Estimated by a model fitted to DFT

estimated HSE06 hybrid DFT predicts that the complex formed by substitutional Sr on the Hf site and a Hf vacancy in HZO (HfZrO₄) [No. 7] (ordered alloy structure) (remark: shallow levels aren't counted) has a (-4/-6) defect level above the top of the valence band of 2.5 eV. estimated HSE06 hybrid DFT predicts that the complex formed by substitutional Mg on the Ti site and interstitial Ni in anatase titanium dioxide [No. 141] (remark: shallow levels aren't counted) has a (-1/-2) defect level above the top of the valence band of 3.47 eV. surrogate HSE06 hybrid DFT gives the complex formed by substitutional Mn on the Zn site and a Zn vacancy in zincite (zinc oxide) (remark: shallow levels aren't counted) a (-1/-2) defect level above the top of the valence band of 1.94 eV. ML-predicted HSE06 hybrid DFT predicts that C on N's site next to W on Al's site in wurtzite AlN [P63mc] (remark: shallow levels aren't counted) has a (0/-1) defect level above the top of the valence band of 4.8 eV.